ML estimates.

## P63/mmc Ru2B3(10-12) on Im-3 CoSb3(110), fit 2
ML-r2SCAN+rVV10 results
shortest distance across: 2.06 Å

## cubic ZrIr<sub>3</sub> (111) covered by tetragonal Sn (100)
ML-r2SCAN+rVV10 results
shortest distance across: 2.68 Å